Machine-learning estimates, not calculations

According to ML-estimated hybrid DFT (HSE06), the Be-Cu pair (Be_i–Cu_i) in diamond cubic silicon (remark: shallow levels aren't counted) has a transition level above valence band (+1/0) of 0.99 eV.

According to ML-predicted hybrid DFT (HSE06), the Lu-Na pair (Lu_Hf–Na_i) in ferroelectric orthorhombic hafnium dioxide (remark: shallow levels aren't counted) has a transition level above valence band (0/-2) of 5.72 eV.